Surrogate-model predictions

1. ZnSe [F-43m], Ga in interstitial configuration carrying total charge +1, zinc-blende: ML-estimated HSE06 migration energy 0.93 eV
2. zinc-blende GaSb, Si_Ga–V_Ga complex [+1]: surrogate r2SCAN long-range migration barrier 1.88 eV